{"compound": "La₂Na₂O₂TeSe", "space_group": "P4mm, #99", "system": "Br_{Se} defect", "method": "ML-DFT-HSE06", "remark": "further charges may be stable", "Ec − ε(0/+) [eV]": 0.1}